A fitted model's guesses for possibly hypothetical materials (not first-principles results)

## InxAl1−xP (x = 0.5)/GaAs interface, pseudomorphic on Ge(110)
ML-HSE06 + spin-orbit coupling results
remark: this method failed a lab check
conduction band step from the first layer to the second layer: -0.11 eV

## Fm-3m Pt(100) on P6/mmm AlIn2(10-11), fit 2
ML-r2SCAN+rVV10 results
remark: this method failed a lab check
interface separation energy: 4.30 J m-2

## β-Al0.25In0.25Ga1.5O3/β-AlGaO3 interface, pseudomorphic on β-Al0.25Ga1.75O3(001)
an ML model of a dielectric-dependent hybrid + spin-orbit coupling results
remark: this method failed a lab check
conduction band step from the first layer to the second layer: 0.93 eV

## monoclinic Cs3NaFe2Cl8 (C2/m)
ML-r2SCAN+U+rVV10 results
electron band mass: 23.1 m_0

## Ge2Sb2Te5(0001) (P-3m1)/Na3Sb(10-10) (P63/mmc) interface
ML-r2SCAN+rVV10 with HSE06 band edges results
valence band step from the substrate to the film: -0.21 eV

## CuZn(110) on Li2O(111)
ML-r2SCAN+rVV10 with HSE06 band edges results
barrier height ΦBn: 5.25 eV

## tetragonal Rb3Li4Ge2Au3Se13 (P422)
ML-r2SCAN+rVV10 results
estimated Eg: 1.44 eV

## AuSn4(001) (Ccce) on top of SnO2(110) (Fm-3m)
ML-r2SCAN+rVV10 with HSE06 band edges results
remark: this method failed a lab check
barrier height ΦBn: -0.26 eV

## amorphous 65.6HfO2-26.9BaO-7.5Y2O3 (mol%)
ML-r2SCAN results
remark: a learned potential made the glass
static dielectric constant ε0: 16.7

## amorphous 50.9HfO2-18.3Ta2O5-30.8TiO2 (mol%)
ML-r2SCAN+rVV10 results
remark: a learned potential made the glass
Young's modulus: 121 GPa

## monoclinic Na6RhP2Se3 (C2/m)
ML-r2SCAN results
formation energy from the elements: -0.91 eV per atom

## tetragonal AgSn3Te4 (I4/mmm)
ML-r2SCAN results
Drude plasma frequency calculated with r2SCAN: 3.82 eV

## orthorhombic Cs2ZnS2 (Pbcn)
ML-r2SCAN results
total (electronic + ionic) dielectric constant: 8.5

## amorphous 52.7Ga2O3-41.2ZnO-6.1SnO2 (mol%)
ML-r2SCAN+rVV10 results
remark: a learned potential made the glass
energy of formation: -1.89 eV per atom

## monoclinic PtAlCrSe4 (C2/m)
ML-r2SCAN results
shear modulus: 33.4 GPa

## hexagonal ErNi2Ga (P63/mmc), (10-13) face
an ML model of the study of adsorption in HSE06+D4 (starting from r2SCAN's structures) results
HSE06+D4 adsorption energy of sulfur: -3.13 eV

## tetragonal tin dioxide (P42/mnm), Al_Sn defect
ML-DD-RSH-CAM results
remark: further charges may be stable
(0/+1) defect level above the top of the valence band: 1.34 eV

## orthorhombic Al2SiO5 (Pnma), Ti_Si defect, in the growth regime where the defect forms most readily
ML-r2SCAN with HSE06 band edges results
remark: further charges may be stable
formation energy with the Fermi level at midgap: 1.03 eV

## GeVGaN (P63mc), (10-11) surface
ML-r2SCAN results
γ_surf: 1.04 J m-2

## CrP2 on Si(111), with segregated S
ML-r2SCAN results
γ_int: 0.94 J m-2

## orthorhombic MoRuB (Pmma), (011) face
ML-r2SCAN results
work function φ: 4.46 eV

## cubic Ta2SeO4 (Fd-3m)
ML-GW (G₀W₀@r2SCAN) results
estimated Eg: 2.39 eV

## cubic Tl4MgI6 (Im-3m)
ML-r2SCAN+rVV10 results
electron band mass: 0.41 m_0

## amorphous 62.1SiO2-20La2O3-17.9Al2O3 (mol%)
ML-r2SCAN+rVV10 results
remark: a learned potential made the glass
Young's modulus: 81 GPa

## Na12CuTa14O42 (P1)
ML-r2SCAN results
remark: without LO-TO splitting
top zone-centre optical mode: 948 1/cm

## orthorhombic Cs3RbNa8Bi4Cl24 (Cmcm)
ML-r2SCAN+rVV10 results
effective mass (holes): 3.4 m_0

## a-Si46S28Se26
ML-r2SCAN results
remark: a learned potential made the glass
static dielectric constant ε0: 6.73

## rhombohedral Cu3ScTe3 (R-3), (21-31) face, from the bulk band edges
ML-HSE06 results
IP: 4.74 eV

## trigonal K2LiRuCl6 (P-3m1)
ML-r2SCAN+rVV10 results
electron band mass: 8.3 m_0

## Hf2Si on AlP(110)
ML-r2SCAN results
γ_int: 0.97 J m-2

## Zn0.3125Cd0.6875Se/Cd0.3125Mg0.6875S0.4375Se0.5625 on ZnS0.0625Te0.9375(001)
ML-HSE06 + spin-orbit coupling results
remark: this method failed a lab check
valence band step from the second layer to the first layer: 0.64 eV

## YFe3(BO3)4 (P3121), B migration by the vacancy mechanism, charge: 2, path: the easiest
ML-r2SCAN on a learned potential's paths results
diffusion energy barrier: 1.91 eV